Machine-learning estimates, not calculations

ML-predicted r²SCAN+rVV10 run on hexagonal Mg(0001)/rhombohedral B6As(0001) (remark: this method failed a lab check: work of separation) finished: work of separation = 2.69 J/m²
ML-predicted r²SCAN+rVV10 run on hexagonal Zr5Al3C(10-10)/cubic Pd3Sn(110) finished: work of separation = 3.85 J/m²
ML-predicted r²SCAN+rVV10 run on Pm-3n Mo3Si(111) on Pm-3n W(111) finished: work of separation = 6.66 J/m²
ML-predicted r²SCAN+rVV10 run on hexagonal NbN(10-10)/cubic Nb3Ge(100) finished: work of separation = 2.72 J/m²
ML-predicted r²SCAN+rVV10 run on hexagonal Mg(10-11)/hexagonal AlB2(10-12) finished: work of separation = 2.02 J/m²
ML-predicted r²SCAN+rVV10 run on P6/mmm LaZn5(11-21) on F-43m SiC(100) (remark: this method failed a lab check: work of separation) finished: work of separation = 3.81 J/m²
ML-predicted r²SCAN+rVV10 run on P4/mmm TiAl(101) on R-3c LaCuO3(10-14) finished: work of separation = 5.68 J/m²
ML-predicted r²SCAN+rVV10 run on Fe(110)/Ta2C(0001) (anti-CdI2 type) interface (remark: this method has passed no lab check, and failed one on pairs that react) finished: work of separation = 5.47 J/m²